Surrogate-model predictions

[surrogate r2SCAN+rVV10] rhombohedral KSmS2 (0001)/PuBr3-type DyCl3 (001): W_sep = 0.3 J m-2
[surrogate r2SCAN+rVV10] rhombohedral TlErS2 (0001)/tetragonal ThOTe (001): W_sep = 0.19 J m-2
[surrogate r2SCAN+rVV10] trigonal NiTe2 (0001)/tetragonal Ta2Si (211): W_sep = 1.99 J m-2
[surrogate r2SCAN+rVV10] Fm-3m Na2Te(110) on F-43m AlSb(110): W_sep = 0.4 J m-2
[surrogate r2SCAN+rVV10] tetragonal CoPt (101)/cubic GaAs (111)A (remark: this method failed a lab check: work of separation): W_sep = 1.93 J m-2
[surrogate r2SCAN+rVV10] I41/amd TiO2(112) on P2/c YTaO4(001): W_sep = 2.11 J m-2
[surrogate r2SCAN+rVV10] orthorhombic Pt3Ge2 (101)/trigonal Tm2O2S (01-11) (remark: this method failed a lab check: work of separation): W_sep = 1.06 J m-2
[surrogate r2SCAN+rVV10] rhombohedral GeSb2Te4 (0001)/TiO2 (101) (I41/amd): W_sep = 0.26 J m-2
[surrogate r2SCAN+rVV10] anti-ThCr2Si2-type Gd2BiO2 (001)/rhombohedral BaTiF6 (11-20) (remark: this method failed a lab check: work of separation): W_sep = 2.07 J m-2
[surrogate r2SCAN+rVV10] cubic VH2 (111)/cubic ZnS (110) (remark: this method failed a lab check: work of separation): W_sep = 0.69 J m-2
[surrogate r2SCAN+rVV10] Fm-3m Al(100) on P-3m1 SrZn2P2(10-11) (remark: this method failed a lab check: work of separation): W_sep = 0.75 J m-2
[surrogate r2SCAN+rVV10] loellingite FeAs2 (001)/orthorhombic CaZrO3 (001): W_sep = 1.31 J m-2
[surrogate r2SCAN+rVV10] Fm-3m Au(111) on P21212 Pd7Se4(010): W_sep = 1.96 J m-2
[surrogate r2SCAN+rVV10] fcc Ag (110)/orthorhombic ZrPtGe (001): W_sep = 2.34 J m-2
[surrogate r2SCAN+rVV10] cubic Rb2PtCl6 (111)/fluorite CaF2 (111): W_sep = 0.3 J m-2
[surrogate r2SCAN+rVV10] CuZn (110)/andalusite-structured Al2SiO5 (001) interface (remark: this method failed a lab check: a work of adhesion's change between two substrates): W_sep = 0.76 J m-2
[surrogate r2SCAN+rVV10] Sb (0001)/M′-fergusonite-structured YTaO4 (010) interface (remark: this method failed a lab check: a work of adhesion's change between two substrates): W_sep = 0.34 J m-2
[surrogate r2SCAN+rVV10] Fm-3m LaSb(100) on P4/mbm Mo3B2(110): W_sep = 2.27 J m-2
[surrogate r2SCAN+rVV10] Al (001)/Mo-terminated rhombohedral MoB2-structured MoB2 (0001) interface (remark: this method has passed no lab check, and failed one on pairs that react): W_sep = 4.4 J m-2
[surrogate r2SCAN+rVV10] hexagonal NbSe2 (0001)/cubic LaNi2 (110): W_sep = 2.08 J m-2
[surrogate r2SCAN+rVV10] I-4 Zr3Te(110) on R-3m TlSbTe2(01-12) (remark: this method failed a lab check: work of separation): W_sep = 2.8 J m-2
[surrogate r2SCAN+rVV10] C49 ZrSi2 (010)/orthorhombic W2C (101): W_sep = 4.68 J m-2
[surrogate r2SCAN+rVV10] P-6m2 TaN(10-10) on R-3m LiRhO2(10-14) (remark: this method failed a lab check: work of separation): W_sep = 3.07 J m-2
[surrogate r2SCAN+rVV10] P63mc BeO(10-10) on P-31m SrSb2O6(11-20): W_sep = 1.1 J m-2
[surrogate r2SCAN+rVV10] hexagonal Ta2GaC (0001)/rhombohedral RbLuSe2 (0001) (remark: this method failed a lab check: work of separation): W_sep = 0.46 J m-2
[surrogate r2SCAN+rVV10] cubic YPd3 (111)/cubic AuZn (111): W_sep = 2.72 J m-2
[surrogate r2SCAN+rVV10] bcc Cr (110)/tetragonal ZnSnP2 (110) (remark: this method failed a lab check: work of separation): W_sep = 2.83 J m-2
[surrogate r2SCAN+rVV10] chalcopyrite CaGeN2 (110)/trigonal Pr2O2S (0001): W_sep = 1.39 J m-2
[surrogate r2SCAN+rVV10] cubic LuRh2 (110)/cubic Nb3Pt (110): W_sep = 5.47 J m-2
[surrogate r2SCAN+rVV10] rhombohedral RbHoSe2 (10-11)/trigonal CaMg2Sb2 (0001): W_sep = 0.47 J m-2
[surrogate r2SCAN+rVV10] hexagonal NbSe2 (0001)/cubic ZrB12 (111): W_sep = 1.4 J m-2
[surrogate r2SCAN+rVV10] trigonal ZrTe2 (0001)/monoclinic Te2O5 (100) (remark: this method failed a lab check: work of separation): W_sep = 0.25 J m-2